Estimates, from a fitted model

# ML-estimated shear modulus [GPa]; ML-estimated hardness H [HV]; ML-estimated enthalpy of formation [eV/atom]; ML-estimated highest phonon frequency [cm⁻¹]; ML-estimated total thermal conductivity [W/(m K)]
H7 P1 Rb2 Zn1 = 8.5 153 -0.24 1861 1.2
C1 Sc1 V2 = 79 1058 -0.50 616 28
CdGeAsP (Cc) = 32.1 601 -0.15 365 4.1
KBe3FeF9 = 26.8 375 -3.28 854 2.2
Ga2 Mg3 O12 Si3 = 85 1472 -2.97 1024 4.0
Mg$_{3}$Sb$_{1.98}$Te$_{0.02}$ = 15.4 63 -0.49 249 1.6
Cs1 F9 Mg2 Pd1 = 27.0 388 -2.86 643 1.7
K1 Si6 = 52 652 -0.08 500 15
Ni$_{4}$Sb$_{9.1}$Sn$_{2.9}$ = 40.2 396 -0.22 220 19
Eu1 Ni1 S2 = 32.1 262 -1.43 313 2.4
As2 Cd3 O6 = 21.3 255 -1.40 753 2.3
Bi$_{0.15}$Y$_{0.85}$S = 34.9 391 -2.17 313 3.0
Mn2.43Fe0.47Ca0.12Al1.48Sc0.5Si3O12 = 87 1233 -2.95 1012 3.5
Ca1 Co1 Mo1 (Fm$\bar{3}$m, cubic) = 35.1 463 0.06 296 14
C3 Fe1 Yb4 = 46.1 642 -0.44 654 3.8
CaFe0.1Co1.9As2 = 45.1 497 -0.61 288 13